Rough figures, taken from calculations and perturbed at random.

In this work, the transition level above valence band (0/-1) for a nearest-neighbor In(Ga)–Cu(Ga) pair in zincblende gallium arsenide (F-43m) at the approximate hybrid DFT (HSE06) level is 0.3 eV.
The approximate DFT (r2SCAN) data give the transition level above valence band (+3/+2) for Ge on La's site next to Zr on La's site in hexagonal La2O3 (P-3m1) (remark: the host may rearrange around Ge_La–Zr_La(+3)) as -0.79 eV.
The approximate PBE0 result for the transition level above valence band (+3/+1) of a nearest-neighbor P(Si)–C(O) pair in low quartz (silica) (remark: the host may rearrange around C_O–P_Si(+3); C_O–P_Si(+3) may not be converged) is 1.31 eV.
This section concerns a nearest-neighbor Zr(Hf)–Ca(Hf) pair in baddeleyite-type hafnium oxide (remark: the host may rearrange around Ca_Hf–Zr_Hf(0)), whose transition level above valence band (0/-2) in approximate hybrid DFT (HSE06) is about 0.7 eV.
Turning to N on O's site next to N on O's site in MgO (Fm-3m), the approximate hybrid DFT (HSE06) transition level above valence band (+3/+2) amounts to about 0.8 eV.
In approximate DFT (r2SCAN), the transition level above valence band (+1/-1) associated with the point defect Al(Zn) in zinc telluride (ZnTe) (F-43m) (remark: at or just beyond a band edge in HSE06) is 2.28 eV.
The table lists the approximate hybrid DFT (HSE06) transition level above valence band (+2/-1) for a nearest-neighbor V(Y)–V(O) pair in cubic yttrium oxide (Ia-3) (remark: the host may rearrange around v_O–v_Y(+2)) as about 1.56 eV.
Here the transition level above valence band (+2/-2) for a nearest-neighbor Ti(Zr)–C(O) pair in monoclinic zirconia (P2_1/c) is given by approximate PBE0 as about 3.83 eV.
Method: approximate DFT (r2SCAN); property: transition level above valence band (0/-1); structure: the point defect S(N) in w-aluminum nitride (remark: at or just beyond a band edge in HSE06); value: 5.2 eV.
Here the transition level above valence band (-1/-2) for a nearest-neighbor O(S)–C(S) pair in molybdenite (molybdenum disulfide) (P6_3/mmc) (remark: C_S–O_S(-1) has its parts in two layers; at or just beyond a band edge in HSE06) is given by approximate DFT (r2SCAN) as 1.0 eV.
Within approximate hybrid DFT (HSE06), the transition level above valence band (0/-1) for O on N's site next to interstitial O in β-Si3N4 (P63/m) comes to about 1.55 eV.
For a nearest-neighbor N(O)–F(O) pair in cubic scandium oxide, the approximate DFT (r2SCAN) transition level above valence band (+3/+2) is about 0.4 eV.
In this work, the transition level above valence band (-3/-4) for Si on Hf's site next to W on Hf's site in monoclinic HfO2 (P21/c) (remark: some electrons of Si_Hf–W_Hf(-3) may be the host's own) at the approximate DFT (r2SCAN) level is 4.76 eV.
Going by approximate PBE0, the transition level above valence band (+1/0) for a nearest-neighbor H(i)–Ti(Mg) pair in rocksalt magnesium oxide should be 4.60 eV.
In this work, the transition level above valence band (+1/0) for a nearest-neighbor Cr(i)–Au(Si) pair in c-silicon at the approximate DFT (r2SCAN) level is 0.08 eV.
